| crystal | symmetry | case | theory | remark | result |
|---|---|---|---|---|---|
| cubic ScAs(100) grown on cubic Cu3TaS4(100) | - | - | ML-r2SCAN+rVV10 | this method failed a lab check | separation work 0.88 J m⁻² |
| TlAg2AsS4 | #121 | - | ML-r2SCAN+rVV10 | without LO-TO splitting | highest phonon wavenumber at q = 0 (without LO–TO splitting) 383 1/cm |
| single-layer MoSi2N4/Al(110) interface | - | - | ML-r2SCAN+rVV10 | - | work of adhesion W_adh for rigid separation 0.28 J m⁻² |
| CrMoO3 | #148 | (10-11) surface, from the bulk band edges | ML-r2SCAN | - | ionization potential 5.16 eV |
| P-3m1 BaMg2Bi2(0001) on Pm-3m BaSnO3(110), fit 4 | - | - | ML-r2SCAN+rVV10 with HSE06 band edges | - | barrier height for holes going from BaMg2Bi2 to BaSnO3 3.32 eV |
| MoPt3Sb12 | #148 | (01-12) surface | ML-r2SCAN+rVV10 | - | specific surface energy 0.96 J m⁻² |
| a-Ti0.53Al0.28In0.19O1.765 | - | - | ML-r2SCAN+rVV10 | a learned potential made the glass | density 4.33 g/cm^3 |
| a-As23Sb4Se73 | - | - | an ML model of a learned potential | - | density 4.32 g/cm^3 |
| LaBi3Te6 | #12 | pair of Te_Bi and Bi_Te antisite defects, charge: 0 | ML-r2SCAN+rVV10 | - | energy cost of swapping two nearby atoms 1.91 eV |
| CaMg2N2 | #164 | - | ML-GW (G₀W₀@r2SCAN) | - | estimated bandgap 3.76 eV |
| Ba3YTe4 | #67 | (111) surface | ML-r2SCAN | - | WF 2.27 eV |
| Au2Ga2Sb | P63/mmc | (20-21) surface | ML-r2SCAN | - | specific surface energy 0.63 J m⁻² |
| R-3m RbLaSe2(0001) on R-3c Al2O3(0001) | - | - | ML-r2SCAN+rVV10 with HSE06 band edges | - | barrier height for holes going from RbLaSe2 to Al2O3 2.93 eV |
| Sr5Si2N6 | #12 | (11-2) surface, from the bulk band edges | ML-r2SCAN | - | ionization potential 2.16 eV |
| AlN(000-1)–NbCo2Ga interface | - | - | ML-r2SCAN | - | interface energy per unit area 2.87 J m⁻² |
| Si(111)–TiAl3 interface | - | - | ML-r2SCAN with HSE06 band edges | this method failed a lab check | n-type Schottky barrier height 0.42 eV |